# Values estimated by a neural network for real and hypothetical materials (not simulated directly)

## CdB2S4 (Im-3m)
ML-r2SCAN + SOC results
conduction spin splitting coefficient α: 0.000 eV Å

## LiYCd2Te4 (P-3m1)
ML-r2SCAN + SOC results
conduction spin splitting coefficient α: 0.000 eV Å

## C9H13NO3 (P-1)
ML-r2SCAN + SOC results
conduction spin splitting coefficient α: 0.000 eV Å

## rhombohedral Ca1 Cs6 F8 (R-3)
ML-r2SCAN + SOC results
conduction spin splitting coefficient α: 0.000 eV Å